Wherever a method is named below, the value is a machine-learned estimate of what it would give, not a calculation or measurement. Some random noise has been added.

The value we adopt for the estimated DFT-r2SCAN segregation energy (energy change on moving the dopant from inside the semiconductor to its most stable interface site) of Hf0.9Si0.1O1.45N0.36 on SiGe(001) with a single magnesium atom replacing Si at the interface (remark: an idealized interface; a learned potential made the glass) is -0.2 eV.
We report the estimated DFT-r2SCAN relaxed interfacial work of separation for W(110) in contact with TiN(110) (rock salt type) across an interface containing 13.2 nitrogen atoms per square nanometre (remark: not checked against measurements) as 2.14 J/m^2.
When an interface holding 6.2 atoms/nm² of fluorine between Ga(010) and WSi2(101) (molybdenum disilicide type) (remark: this method has passed no lab check, and failed one on pairs that react) is treated with estimated r2SCAN+rVV10, the work of separation after relaxation is about 1.6 J/m^2.
When a Mn–Ag defect pair (Mn_i–Ag_Si) in diamond cubic Si (Fd-3m) is treated with estimated DFT-HSE06, the pair binding energy (isolated defects minus complex) for neutral defects is about 2.30 eV.
Q: What is the estimated DFT-r2SCAN interface segregation energy (referenced to the dopant inside the semiconductor, negative if the best interface site attracts it) for the Li_i defect at the Si(001) face beneath a layer of Mg0.8Al0.2O1.1 (remark: an idealized interface; a learned potential made the glass)? A: -1.6 eV.
Estimated binding energy of the complex (neutral defects, energy released on pairing) for the Li-W pair (Li_W–Wᵢ) in 2H-WSe₂ (estimated DFT-HSE06): 5.5 eV.
The estimated DFT-HSE06 data give the pair binding energy (positive means attraction) for neutral defects for Li on B's site next to interstitial vanadium in h-BN (P63/mmc) as about 7.3 eV.
Based on estimated DFT-HSE06, the trap binding energy (last interstitial only, all species neutral, positive if trapped) for a vacancy whose nearest neighbours include one Be in diamond-cubic Ge (Fd-3m) after capturing the Pd_i defect is estimated at 3.2 eV.
Within estimated DFT-HSE06, the binding energy E_b for neutral defects (energy released on pairing) for interstitial F next to interstitial Hf in 2H-WS2 (P63/mmc) comes to 2.4 eV.
For reference, the estimated DFT-r2SCAN relaxed work of separation for Cr(110) on N-terminated Ti3AlN(001) (antiperovskite type) with 9.9 oxygen atoms per square nanometre between them (remark: not checked against measurements) is about 2.5 J/m^2.
The estimated DFT-HSE06 data give the binding energy (positive if they attract) (between neutral defects) for a B interstitial neighboring W-site Hf in 2H-tungsten diselenide as 1.4 eV.
